Machine-learned estimates follow: all values approximate what the named method would give, and none is a calculation or measurement. Some random noise has been added.

With estimated hybrid DFT (HSE06), the binding energy of the complex for neutral defects (energy cost of separating the pair) for Fe<sub>i</sub>-W<sub>i</sub> in silicon-I is 1.37 eV.
This section concerns the Nb_i–P_O center in tetragonal strontium titanium oxide (I4/mcm), whose complex binding energy (neutral defects, positive if bound) in estimated hybrid DFT (HSE06) is about 3.84 eV.
For the Y–Cr complex (Y_{Si}–Cr_{i}) in Si-I, estimated hybrid DFT (HSE06) gives the binding energy (positive if they attract) (between neutral defects) as about 2.1 eV.
Evaluating the interface segregation energy for one B atom in place of a host Ge atom at the Ge (100) face beneath a layer of alpha-FeSi2 (remark: an idealized interface) with estimated DFT (r2SCAN) gives -1.6 eV.
The entry for the phosphorus–aluminum complex (P_Ge–Al_i) in α-germanium records the estimated hybrid DFT (HSE06) complex binding energy for neutral pair from neutral constituents (isolated defects minus complex) as 0.8 eV.
If you need the segregation energy per dopant atom for the Pt/Ge (100) heterointerface hosting S substituting for Ge (remark: an idealized interface), estimated DFT (r2SCAN) gives -1.88 eV.
